NiMn2Pt3 (P-4m2)
functional: ML-r2SCAN
cohesive energy including spin-orbit coupling: 4.92 eV per atom

tetragonal SrAu$_6$Mn (P4/mmm)
functional: ML-r2SCAN
maximum plasma energy ħω_p: 4.89 eV

trigonal Al$_5$GaSiNi$_3$Pd$_7$ (P-3)
functional: ML-r2SCAN
absorptive part of the interband relative permittivity at 0.75 eV: 36.7

monoclinic Pb$_3$Bi$_{24}$HfCa$_{20}$Se$_5$S$_3$ (Cm)
functional: ML-r2SCAN
Fermi-level density of states: 0.168 per eV per atom